Q: What does ML-r2SCAN meta-GGA give for Na2ZrS3 (space group No. 12)?
A: The electron effective mass m* is 1.0 m₀.

Q: What does ML-r²SCAN+rVV10 give for C16H15FO4 (space group No. 71)?
A: The electron effective mass m* is 7 m₀.

Q: What does ML-r²SCAN+U give for Rb2ZrMoF12 (space group No. 2)?
A: The electron effective mass m* is 30 m₀.

Q: What does ML-r2SCAN meta-GGA give for Sr2YBiO6 (space group C2/m)?
A: The electron effective mass m* is 0.6 m₀.

Q: What does ML-r²SCAN+U give for LaCrGeO6 (space group No. 163)?
A: The electron effective mass m* is 4 m₀.

Q: What does ML-r²SCAN+U give for Na2CuTiO4 (space group C2/m)?
A: The electron effective mass m* is 4 m₀.

Task: estimate the ML-r2SCAN meta-GGA result for CeO2 (space group No. 61).
Answer: electron effective mass m* 25 m₀

Task: estimate the ML-r²SCAN+rVV10 result for K2Sr14Ge3Te9 (space group P2).
Answer: electron effective mass m* 0.6 m₀

Task: estimate the ML-r2SCAN meta-GGA result for Na2Lu2B2TeO10 (space group P21/c).
Answer: electron effective mass m* 0.7 m₀

Q: What does ML-r²SCAN+rVV10 give for Rb10Zr3TeI8Cl9 (space group No. 4)?
A: The electron effective mass m* is 9 m₀.

Task: estimate the ML-r²SCAN+rVV10 result for C32H28CuGa4O8 (space group P-1).
Answer: electron effective mass m* 27 m₀

Task: estimate the ML-r2SCAN meta-GGA result for La3BeCrS7 (space group P63).
Answer: electron effective mass m* 4 m₀

Task: estimate the ML-r²SCAN+U result for NiTcSbO7 (space group P-3).
Answer: electron effective mass m* 5 m₀

Q: What does ML-r2SCAN meta-GGA give for PbMg(BO3)2 (space group No. 148)?
A: The electron effective mass m* is 0.8 m₀.

Task: estimate the ML-r²SCAN+U result for V2Cr2CdCuO2F10 (space group No. 65).
Answer: electron effective mass m* 8 m₀

Q: What does ML-HSE06 with spin-orbit coupling where it matters, over all directions give for Be5AlGe2N7 (space group No. 14)?
A: The electron effective mass m* is 0.4 m₀.